Machine-learning estimates, not calculations

| compound | method | work of separation W_sep [J m-2] |
|---|---|---|
| I-42m Cu2CdSnS4(001) on P4/nmm PrOI(001) | ML-predicted r2SCAN+rVV10 | 0.3 |